Machine-learning estimates for known or invented materials (not first-principles results).

Formula	Symmetry	Functional	Solar absorptance of an opaque sample [%]
Sc3Sb2RhPt3	P-62m	ML-DFT-r2SCAN	49.0
Zr$_{3}$Co$_{6}$Si$_{5}$	#59	ML-DFT-r2SCAN	46.3
YSc$_{4}$S$_{5}$	#71	ML-DFT-r2SCAN	25.4
Cu8RhIr2	Immm	ML-DFT-r2SCAN	33.5
Sc$_{5}$Au$_{2}$Ag$_{2}$	#64	ML-DFT-r2SCAN	41.9
LaNi$_{3}$AgSi	#191	ML-DFT-r2SCAN	39.7
DyCr$_{2}$Si$_{2}$	#139	ML-DFT-r2SCAN	50.8
Hf3Ge3SiSb2	P-62m	ML-DFT-r2SCAN	42.2
Sb$_{3}$O$_{2}$S$_{3}$	#139	ML-r²SCAN+U	56.8
Sr$_{3}$Eu$_{5}$Cd$_{2}$Te$_{10}$	#164	ML-r²SCAN+rVV10	78.7
Sc$_{4}$MgPtCu$_{2}$	#166	ML-DFT-r2SCAN	43.1
Y$_{2}$RuAl$_{3}$	#69	ML-DFT-r2SCAN	41.9
La$_{2}$Ni$_{6}$Al	#164	ML-DFT-r2SCAN	40.8
CeMg2P2	I4/mmm	ML-DFT-r2SCAN	64.2
Rh$_{4}$Cu$_{3}$Al$_{2}$	#164	ML-DFT-r2SCAN	38.5
MgPdPtAl	#216	ML-DFT-r2SCAN	24.9